# Values estimated by a neural network

- monoclinic CH₅ClNO₃PZn in P2₁/c: ML-hybrid DFT (HSE06) ε_inf 2.51
- orthorhombic As2 Mo1 S12 Zr2 in Pbcn: ML-DFT (r2SCAN) electronic part of the relative permittivity at the r²SCAN level 5.74
- monoclinic O7 Pb1 Ta2 in C2: ML-DFT (r2SCAN) electronic part of the relative permittivity at the r²SCAN level 5.54
- monoclinic Bi14 O36 S5 in C2: ML-DFT (r2SCAN) ε_inf 4.76
- orthorhombic B4 H16 Li1 Y1 in C222₁: ML-hybrid DFT (HSE06) ε_inf 2.40
- monoclinic Ga1 Li1 N3 Nb1 in P2₁: ML-r2SCAN and HSE06 ε_inf 5.49
- monoclinic Al1 Bi1 Ca1 O6 Sn1 in Pc: ML-r2SCAN+U and HSE06 ε_inf 4.52
- monoclinic Bi8 O28 Sc1 Ta4 Y3 in P2/m: ML-DFT (r2SCAN) electronic part of the relative permittivity at the r²SCAN level 5.61
- Sr2AlSbO5 in Pbcm: ML-DFT (r2SCAN) ε_inf 3.54
- monoclinic B2 La4 O9 in P2₁/c: ML-DFT (r2SCAN) electronic part of the relative permittivity at the r²SCAN level 3.74
- tetragonal F2 Li2 Ni1 O1 in P4/nmm: ML-r2SCAN and r2SCAN+rVV10 ε_inf 3.06
- cubic Ba8 Hf3 O24 Sn5 in Pm3̄m: ML-DFT (r2SCAN) ε_inf 4.15
- orthorhombic Bi1 La3 S6 in Pmn2₁: ML-hybrid DFT (HSE06) ε_inf 7.67
- monoclinic B4 Fr2 O9 Si1 in C2: ML-hybrid DFT (HSE06) ε_inf 2.48
- triclinic Li1 S4 Sc1 Ti1 in P1: ML-DFT (r2SCAN) electronic part of the relative permittivity at the r²SCAN level 8.8
- rhombohedral Bi3 S6 Y1 in R3̄m: ML-HSE06, on the structure from r2SCAN+rVV10 ion-clamped dielectric constant from the HSE06 hybrid functional 8.8
- tetragonal Ge1 Mn3 O10 Ti1 in P4₂/mnm: ML-HSE06, on the structure from r2SCAN ε_inf 7.01
- monoclinic Ce1 Cs3 F7 in Cm: ML-HSE06, on the structure from r2SCAN ε_inf 2.20
- rhombohedral H1 N6 Rb1 Zr4 in R3̄: ML-r2SCAN and r2SCAN+rVV10 ε_inf 6.25
- monoclinic Ag1 Au1 K2 S2 in P2₁/c: ML-hybrid DFT (HSE06) ε_inf 4.23
- cubic As3 Ga4 Sb1 in P4̄3m: ML-DFT (r2SCAN) electronic part of the relative permittivity at the r²SCAN level 13.3
- tetragonal Li2 O1 in I4₁/amd: ML-DFT (r2SCAN) electronic part of the relative permittivity at the r²SCAN level 2.73
- orthorhombic Ca1 Cd2 S2 Se1 in Cmc2₁: ML-hybrid DFT (HSE06) ε_inf 4.60
- monoclinic Gd1 In3 O6 in P2₁/c: ML-r2SCAN and HSE06 ε_inf 4.17